Surrogate-model predictions

monoclinic HfO2, complex of scandium substituting for hafnium and a Cr_i interstitial
functional: ML-HSE06
remark: shallow levels aren't counted
location of ε(+3/+2) above the valence band edge: 1.38 eV

diamond cubic Si, first-neighbour pair formed by an extra Co atom between lattice sites and an extra Fe atom between lattice sites
functional: ML-HSE06
remark: shallow levels aren't counted
E(+2/+1) − E_VBM: 0.27 eV

α-Al2O3, Li_Al substitution beside Li in place of one Al atom
functional: estimated HSE06
remark: shallow levels aren't counted
-1/-2 thermodynamic level (from VBM): 1.78 eV

HfZrO4 (space group Pc), W_Hf-C_i pair, an ordered alloy
functional: estimated HSE06
remark: shallow levels aren't counted
ε(0/-1) referenced to the valence band edge: 3.76 eV